Surrogate-model predictions

At the ML-predicted r²SCAN+rVV10 level, Pt2Si(101) on top of ScTe(10-13) shows a work of separation of 2.71 J/m². At the ML-predicted r²SCAN+rVV10 level, P-43m Cu3TaSe4(110) on Fd-3m CoAl2O4(110) shows a work of separation of 1.21 J/m². According to ML-predicted r²SCAN+rVV10, Cr5B3(112) on top of Tc(10-11) has a work of separation of 5.77 J/m². At the ML-predicted r²SCAN+rVV10 level, YCu5(11-21) on top of Ta2Ni(110) shows a work of separation of 3.86 J/m². At the ML-predicted r²SCAN+rVV10 level, Pt(110) on top of Ni3Se2(10-11) shows a work of separation of 2.41 J/m². At the ML-predicted r²SCAN+rVV10 level, MgS(100) on top of MgAl2O4(100) shows a work of separation of 1.3 J/m². According to ML-predicted r²SCAN+rVV10, Ho(0001) on top of TiGa3(112) has a work of separation of 2.79 J/m². At the ML-predicted r²SCAN+rVV10 level, TiH2(101) on top of BaCO3(001) (remark: this method failed a lab check: work of separation) shows a work of separation of 0.39 J/m². At the ML-predicted r²SCAN+rVV10 level, the SnO2(110)–Rh(111) interface (remark: this method failed a lab check: a work of adhesion's change between two substrates) shows a work of separation of 1.84 J/m². According to ML-predicted r²SCAN+rVV10, Fm-3m Au(111) on R-3m KLuS2(0001) (remark: this method failed a lab check: work of separation) has a work of separation of 0.46 J/m². At the ML-predicted r²SCAN+rVV10 level, FeAl6(001) on top of YMg(110) shows a work of separation of 2.37 J/m². At the ML-predicted r²SCAN+rVV10 level, Ga2AsP(112) [zincblende (110)] on top of KH(110) shows a work of separation of 1.26 J/m². According to ML-predicted r²SCAN+rVV10, the V-terminated V3Si(111)–W(110) interface (remark: this method has passed no lab check, and failed one on pairs that react) has a work of separation of 5.07 J/m². At the ML-predicted r²SCAN+rVV10 level, YPt2(110) on top of TiIr3(110) shows a work of separation of 4.67 J/m². At the ML-predicted r²SCAN+rVV10 level, Ta3B2(110) on top of TiTe2(0001) shows a work of separation of 1.83 J/m². At the ML-predicted r²SCAN+rVV10 level, PbO(100) on top of BaWO4(101) shows a work of separation of 0.44 J/m². At the ML-predicted r²SCAN+rVV10 level, AuSn(0001) on top of NiSb(10-11) shows a work of separation of 2.14 J/m². According to ML-predicted r²SCAN+rVV10, SnS(100) on top of AlSb(111)B has a work of separation of 0.65 J/m². At the ML-predicted r²SCAN+rVV10 level, I-4 Ti3Ge(101) on P4/mmm FePt(100) shows a work of separation of 4.77 J/m². According to ML-predicted r²SCAN+rVV10, ScSb(100) on top of Ta(111) has a work of separation of 2.33 J/m². According to ML-predicted r²SCAN+rVV10, R-3m Bi4Se3(0001) on Fd-3m SrPd2(111) has a work of separation of 1.26 J/m². At the ML-predicted r²SCAN+rVV10 level, Ni3Si(110) on top of IrSi(010) shows a work of separation of 4.21 J/m². At the ML-predicted r²SCAN+rVV10 level, Ir(110) on top of Ir3Ge7(100) shows a work of separation of 3.93 J/m². According to ML-predicted r²SCAN+rVV10, Pb(111) on TaN-ended Ta2N(10−11) (ε-Fe2N structure) (remark: this method has passed no lab check, and failed one on pairs that react) has a work of separation of 1.55 J/m². According to ML-predicted r²SCAN+rVV10, TiW(110) [bcc (110)] on top of InOF(011) (remark: this method failed a lab check: work of separation) has a work of separation of 3.31 J/m². According to ML-predicted r²SCAN+rVV10, Sm2O2Se(01-11) on top of Si(100) has a work of separation of 1.36 J/m². At the ML-predicted r²SCAN+rVV10 level, Pm-3m NbRh3(100) on Fd-3m ZrW2(110) shows a work of separation of 5.4 J/m². At the ML-predicted r²SCAN+rVV10 level, AuSn(10-10) on top of YMg(100) shows a work of separation of 2.79 J/m². According to ML-predicted r²SCAN+rVV10, cubic TaN(100) on top of PtO2(100) (remark: this method failed a lab check: work of separation) has a work of separation of 4.43 J/m². According to ML-predicted r²SCAN+rVV10, Th(111) on top of Fe4N(110) has a work of separation of 3.47 J/m². According to ML-predicted r²SCAN+rVV10, Im-3m Cr(100) on Pnma LaYO3(001) (remark: this method failed a lab check: work of separation) has a work of separation of 1.56 J/m². According to ML-predicted r²SCAN+rVV10, LuNbO4(22-1) on top of Sb2Te3(0001) has a work of separation of 0.38 J/m².